rhombohedral MgCO3 (magnesium carbonate) [#167], Cl_O defect
functional: ML-HSE06 hybrid DFT
remark: further charges may be stable
transition level above valence band (+1/0): 4.79 eV